Surrogate-model predictions

Crystal  Functional  Remark  Result
Cmce KO(010) on R-3m NaLuS2(0001)  ML-r²SCAN+rVV10  -  ideal work of separation (W_sep) 0.9 J/m2
Fm-3m TaN(100) on P4/nmm ZrSiS(001)  ML-r²SCAN+rVV10  -  ideal work of separation (W_sep) 1.53 J/m2
P63/mmc ScTe(10-10) on Pnnm RuAs2(010)  ML-r²SCAN+rVV10  this method failed a lab check: work of separation  ideal work of separation (W_sep) 0.9 J/m2
Fm-3m Ag(100) on R-3c LaAlO3(01-12)  ML-r²SCAN+rVV10  this method failed a lab check: work of separation  ideal work of separation (W_sep) 0.85 J/m2
Cmc21 Cs2Se3(010) on I-4 ZnIn2Se4(100)  ML-r²SCAN+rVV10  -  ideal work of separation (W_sep) 0.24 J/m2
Fm-3m Ag(100) on F-43m LuNiSb(100)  ML-r²SCAN+rVV10  this method failed a lab check: work of separation  ideal work of separation (W_sep) 1.81 J/m2
Fd-3m LaMg2(100) on I4/mmm Ba3In2O6(001)  ML-r²SCAN+rVV10  this method failed a lab check: work of separation  ideal work of separation (W_sep) 1.64 J/m2
Pm-3m CsPbCl3(110) on F-43m VFeSb(110)  ML-r²SCAN+rVV10  -  ideal work of separation (W_sep) 1.14 J/m2
P63/mmc AuSn(0001) on Fd-3m YRh2(110)  ML-r²SCAN+rVV10  -  ideal work of separation (W_sep) 3.17 J/m2
I41/amd WB(001) on C2/m Ti8Se3(20-1)  ML-r²SCAN+rVV10  -  ideal work of separation (W_sep) 4.64 J/m2
CaTiO3(001)–Ce(111) interface  ML-r²SCAN+rVV10  this method failed a lab check: a work of adhesion's change between two substrates  separation work 1.79 J/m2
Cmcm Pd3S(001) on R-3m Al4C3(0001)  ML-r²SCAN+rVV10  this method failed a lab check: work of separation  ideal work of separation (W_sep) 1.79 J/m2
Pm-3m NbO(100) on I41md TaP(101)  ML-r²SCAN+rVV10  -  ideal work of separation (W_sep) 3.68 J/m2
Fm-3m Pt(110) on P63/mmc Pm(0001)  ML-r²SCAN+rVV10  -  ideal work of separation (W_sep) 4.92 J/m2
P6/mmm BaAg5(0001) on Fm-3m RbI(110)  ML-r²SCAN+rVV10  this method failed a lab check: work of separation  ideal work of separation (W_sep) 0.42 J/m2
Fm-3m LaSe(100) on R-3 MgTiO3(0001)  ML-r²SCAN+rVV10  this method failed a lab check: work of separation  ideal work of separation (W_sep) 1.5 J/m2
P63/mcm Ti5Si3(10-11) on Cmmm Ta5B6(010)  ML-r²SCAN+rVV10  -  ideal work of separation (W_sep) 4.92 J/m2
I41md NbAs(101) on Immm Sr2PdO3(001)  ML-r²SCAN+rVV10  this method failed a lab check: work of separation  ideal work of separation (W_sep) 0.78 J/m2
Pm-3m YAg(111) on Immm Rb2PtS2(001)  ML-r²SCAN+rVV10  this method failed a lab check: work of separation  ideal work of separation (W_sep) 0.38 J/m2
Fd-3m TiW(111) [bcc (111)] on C2/c YNbO4(22-1)  ML-r²SCAN+rVV10  this method failed a lab check: work of separation  ideal work of separation (W_sep) 2.36 J/m2
Pm-3m TmIn3(100) on I4/mmm In(001)  ML-r²SCAN+rVV10  -  ideal work of separation (W_sep) 1.66 J/m2
Fd-3m ZnAl2O4(110) on I-42d ZnSnP2(110)  ML-r²SCAN+rVV10  -  ideal work of separation (W_sep) 1.12 J/m2
Pm-3n V3Ge(110) on Cmcm Pd3Te2(010)  ML-r²SCAN+rVV10  -  ideal work of separation (W_sep) 3.95 J/m2
Pm-3m TiIr3(100) on Fm-3m NiSi2(111)  ML-r²SCAN+rVV10  -  ideal work of separation (W_sep) 4.64 J/m2
I-42m Ag2BaGeS4(001) on P4/nmm LiOH(001)  ML-r²SCAN+rVV10  -  ideal work of separation (W_sep) 0.26 J/m2
Pm-3m TbHg(110) on I41/a SrMoO4(001)  ML-r²SCAN+rVV10  this method failed a lab check: work of separation  ideal work of separation (W_sep) 1.4 J/m2
P63/mmc Zr(10-10) on Pca21 ZrO2(110)  ML-r²SCAN+rVV10  this method failed a lab check: work of separation  ideal work of separation (W_sep) 3.2 J/m2
P-4m2 AlInAs2(001) [zincblende (100)] on F-43m GaSb(100)  ML-r²SCAN+rVV10  -  ideal work of separation (W_sep) 1.94 J/m2
Fm-3m Pt(110) on Fd-3m C(110)  ML-r²SCAN+rVV10  this method failed a lab check: work of separation  ideal work of separation (W_sep) 4.45 J/m2
Pd2Si(0001)–Ti(0001) interface  ML-r²SCAN+rVV10  this method has passed no lab check, and failed one on pairs that react  separation work 4.02 J/m2
I4/mmm TiGa3(112) on P-31m PbSb2O6(10-12)  ML-r²SCAN+rVV10  this method failed a lab check: work of separation  ideal work of separation (W_sep) 2.11 J/m2
Im-3m Li(110) on Fm-3m NaF(100)  ML-r²SCAN+rVV10  this method failed a lab check: work of separation  ideal work of separation (W_sep) 0.51 J/m2